Q: What does ML-r2SCAN+rVV10 give for a film of Sc(0001) on ZrO$_2$(111) (baddeleyite structure) (remark: this method failed a lab check)?
A: The work of separation is 2.41 J/m².